{"formula": "Lu4B3Pd4C", "sg": "C2", "xc": "ML-r2SCAN meta-GGA", "bulk modulus [GPa]": 139}